# Approximate values from a learned model for known or invented materials (not first-principles results)

[ML-r2SCAN with HSE06 band edges] V3Rh on 4H-SiC(0001) (remark: this method failed a lab check): n-type barrier height = 1.09 eV